Approximate values: calculated results with some random noise added.

For Pm-3m BaNbO3(111) on P63mc GaN(11-20) (remark: this method failed a lab check: a barrier's change between two metals on one substrate), we find the approximate r2SCAN+rVV10 with HSE06 band edges E$_F$ − E$_v$ at the interface to be about 2.26 eV.
[approximate r2SCAN+rVV10 with HSE06 band edges] The E$_F$ − E$_v$ at the interface for P63/mmc Ti3Al(10-10) on R-3m Bi2Se3(0001) (remark: this method failed a lab check: a barrier's change between two metals on one substrate) is about 0.8 eV.
If you need the barrier height for holes going from Si to Y$_{0.6}$Ga$_{0.4}$O$_{1.5}$ for a Si channel with an a-Y$_{0.6}$Ga$_{0.4}$O$_{1.5}$ dielectric (remark: a learned potential made the glass; this method failed its lab check), approximate r2SCAN with hybrid band edges gives 3.65 eV.
Our approximate r2SCAN with HSE06 band edges estimate of the E$_F$ − E$_v$ at the interface for TiGe2 on BAs(110) (remark: this method failed a lab check: a barrier's change between two contacts on one III–V crystal; this method failed a lab check: a barrier's change between two nitrides or other such compounds on Si or Ge) is about 0.05 eV.
What does approximate r2SCAN with HSE06 band edges give for the E$_F$ − E$_v$ at the interface of V$_3$Sn in contact with GaN(10$\bar{1}$0) (remark: this method failed its lab check)? about 2.96 eV.
The E$_F$ − E$_v$ at the interface that approximate r2SCAN with HSE06 band edges assigns to Au3Zn on AlGaN2(10-10) (remark: this method failed its lab check) is 2.63 eV.
In approximate r2SCAN with HSE06 band edges, the E$_F$ − E$_v$ at the interface associated with MgAu in contact with GaN(0001) (remark: this method failed its lab check) is about 2.05 eV.
Our approximate r2SCAN with HSE06 band edges estimate of the E$_F$ − E$_v$ at the interface for HfN in contact with diamond(100) (remark: this method failed its lab check) is 0.06 eV.
The table lists the approximate r2SCAN+rVV10 with HSE06 band edges E$_F$ − E$_v$ at the interface for cubic CoSi$_2$(111) on a rhombohedral MgCN$_2$(01$\bar{1}$2) substrate (remark: this method failed a lab check: a barrier's change between two metals on one substrate) as about 2.3 eV.
Density functional theory with approximate r2SCAN with HSE06 band edges puts the E$_F$ − E$_v$ at the interface for Nb$_3$Sn in contact with CdSe(0001) (remark: this method failed its lab check) at 1.50 eV.
The approximate r2SCAN with HSE06 band edges data give the E$_F$ − E$_v$ at the interface for the CoTi/a-HfO$_2$ interface (remark: a learned potential made the glass; doubtful) as about 4.16 eV.
